Output of a DFT surrogate for known or invented materials

According to ML-r2SCAN, La and Ir on each other's sites in LaIr2Al3 (Cmcm) (charge: 0) has an energy to exchange two nearby atoms of 4.30 eV. At the ML-r2SCAN level, a neutral Al vacancy in trigonal CaAl2Ge2 (P-3m1, no. 164) (Al-rich chemical potentials) shows a defect formation energy of 2.05 eV. At the ML-r²SCAN+rVV10 level, Si0.58Al0.24Ca0.18O1.28N0.28 glass (remark: a learned potential made the glass) shows a Young's modulus of 100 GPa. According to ML-r2SCAN, orthorhombic RbPrMgTe3 (Cmcm, no. 63) has an electronic permittivity by r2SCAN of 5.59. At the ML-r²SCAN+rVV10 with HSE06 band edges level, orthorhombic La4O4Se3(110) deposited on trigonal SiO2(01-11) shows a valence offset (film less substrate) of 3.62 eV. According to ML-r²SCAN with HSE06 band edges, a Mg-on-La substitution in cubic La2Hf2O7 (Fd-3m, no. 227) (at the chemical potential limit most favorable to the defect) (remark: further charges may be stable) has a formation energy with Fermi level in mid gap of 0.06 eV. According to ML-HSE06 + SOC, the MgTe/CdMgTe (Cd content 12.5%) heterojunction on CdTe(001) (remark: this method failed a lab check) has a hole barrier from the first layer into the second of -0.10 eV. At the ML-r²SCAN+rVV10 with HSE06 band edges level, cubic Cs2PtCl6(100) deposited on rhombohedral Ba2BiSbO6(0001) shows a valence offset (film less substrate) of -2.10 eV. According to ML-r²SCAN+rVV10, amorphous Hf58Ta33Si9 oxide (remark: a learned potential made the glass) has a Young's modulus of 119 GPa. According to ML-r²SCAN+rVV10, SiO2-P2O5-B2O3 glass (molar ratio 80.2:13.2:6.6) (remark: a learned potential made the glass) has a Young's modulus of 56 GPa. At the ML-RPBE level, the (10-10) surface plane of trigonal IrPd3Sb4 (P-3m1, no. 164) shows an adsorption energy of O by RPBE of 1.58 eV. According to ML-r²SCAN with HSE06 band edges, K vacancy in FrRbKAs (F-43m) (in the growth that favours it most) (remark: further charges may be stable) has a formation energy with Fermi level in mid gap of 0.12 eV.